A fitted model's guesses (not simulated directly):

With ML-DFT-HSE06, we obtain for AuCsI$_3$ (I4/mmm, #139) an electronic contribution to the dielectric constant of 10.